# Machine-learning estimates for real and hypothetical materials (not first-principles results)

Task: estimate the ML-r²SCAN result for a (110)-oriented HfO2 surface (space group Pbcn, #60) (from the bulk band edges).
Answer: IP 6.75 eV

Task: estimate the ML-r²SCAN result for a (101)-oriented Ba2GaNbO6 surface (space group I4/m, #87) (from the bulk band edges).
Answer: IP 4.96 eV

Task: estimate the ML-r²SCAN result for a (101)-oriented CuO surface (space group P4_2/mmc, #131) (from the bulk band edges).
Answer: IP 5.41 eV

Task: estimate the ML-HSE result for a (01-1)-oriented Mg9O2(VO4)4(OH)2 surface (space group P-1, #2) (from the bulk band edges).
Answer: IP 8.35 eV

Q: What does ML-HSE give for the (103) surface of Li2Co2Ti3O10 (space group I4/mmm) (from the bulk band edges)?
A: The IP is 7.19 eV.

Task: estimate the ML-r²SCAN result for a (131)-oriented CsScNpS5 surface (space group Cmcm, #63) (from the bulk band edges).
Answer: IP 5.19 eV

Q: What does ML-r²SCAN give for a (100)-oriented In2AgSb3S6O24 surface (space group C2/m, #12) (from the bulk band edges)?
A: The IP is 6.99 eV.

Task: estimate the ML-HSE result for a (11-20)-oriented La3BeAlS7 surface (space group P6_3, #173) (from the bulk band edges).
Answer: IP 4.71 eV

Task: estimate the ML-HSE result for the (0001) surface of Ge2TcO6 (space group P-31m) (from the bulk band edges).
Answer: IP 8.42 eV

Task: estimate the ML-HSE result for a (010)-oriented TlSb5S8 surface (space group Pnna, #52) (from the bulk band edges).
Answer: IP 5.72 eV

Task: estimate the ML-HSE result for a (010)-oriented Na2CrO4 surface (space group Pnma, #62) (from the bulk band edges).
Answer: IP 7.93 eV

Task: estimate the ML-HSE result for a (10-14)-oriented CaNiO2 surface (space group R-3m, #166) (from the bulk band edges).
Answer: IP 5.00 eV

Q: What does ML-r²SCAN give for a (10-13)-oriented CaBe5P4 surface (space group P6_3mc, #186) (from the bulk band edges)?
A: The IP is 4.16 eV.

Task: estimate the ML-r²SCAN result for a (210)-oriented Zn2NF surface (space group Pna2_1, #33) (from the bulk band edges).
Answer: IP 5.99 eV

Task: estimate the ML-r2SCAN+rVV10 result for a (10-10)-oriented GaSnTaO6 surface (space group P-62m, #189) (from the bulk band edges).
Answer: IP 7.77 eV

Task: estimate the ML-HSE result for the (101) surface of C6H6BrCdNO3 (space group P-1) (from the bulk band edges).
Answer: IP 7.16 eV

Task: estimate the ML-HSE result for a (111)-oriented Sc3Ga3Mo4P6O30 surface (space group P-1, #2) (from the bulk band edges).
Answer: IP 5.75 eV

Q: What does ML-r²SCAN give for the (001) surface of ScNb2InO8 (space group P-1) (from the bulk band edges)?
A: The IP is 7.43 eV.

Task: estimate the ML-r²SCAN result for a (130)-oriented BaCe2ZnN4 surface (space group Cmcm, #63) (from the bulk band edges).
Answer: IP 3.20 eV

Task: estimate the ML-r2SCAN+rVV10 result for a (11-20)-oriented ordered BeTe0.5Se0.5 surface (space group P3m1, #156) (from the bulk band edges).
Answer: IP 5.31 eV

Task: estimate the ML-HSE result for the (001) surface of KHTeO3 (space group P-1) (from the bulk band edges).
Answer: IP 6.15 eV

Q: What does ML-HSE give for the (001) surface of Bi7GaTi16O44 (space group P1) (from the bulk band edges)?
A: The IP is 6.46 eV.

Q: What does ML-r²SCAN give for a (11-2)-oriented Sr5Ta2O12 surface (space group C2/m, #12) (from the bulk band edges)?
A: The IP is 5.29 eV.

Q: What does ML-r²SCAN give for a (010)-oriented PdSi3P4 surface (space group Pmn2_1, #31) (from the bulk band edges)?
A: The IP is 5.03 eV.

Q: What does ML-HSE give for the (130) surface of BaLaCsTe3 (space group Cmcm) (from the bulk band edges)?
A: The IP is 4.60 eV.

Task: estimate the ML-HSE result for a (10-14)-oriented Bi2O3 surface (space group R32, #155) (from the bulk band edges).
Answer: IP 5.46 eV

Task: estimate the ML-r2SCAN+U result for a (110)-oriented rock-salt MgO surface (from the bulk band edges).
Answer: IP 5.65 eV

Task: estimate the ML-HSE result for a (131)-oriented Cs2Sc2UTe6 surface (space group C2/m, #12) (from the bulk band edges).
Answer: IP 4.84 eV

Task: estimate the ML-r²SCAN result for a (011)-oriented Y2InSbO7 surface (space group Imma, #74) (from the bulk band edges).
Answer: IP 6.27 eV

Q: What does ML-HSE give for a (30-1)-oriented ordered Cd0.5Zn0.5Te0.25S0.75 surface (space group C2, #5) (from the bulk band edges)?
A: The IP is 6.26 eV.

Q: What does ML-HSE give for a (001)-oriented Sr3AlSb3 surface (space group Pnma, #62) (from the bulk band edges)?
A: The IP is 2.97 eV.

Task: estimate the ML-r2SCAN+rVV10 result for a (001)-oriented CsSiTe2 surface (space group I-42m, #121) (from the bulk band edges).
Answer: IP 3.52 eV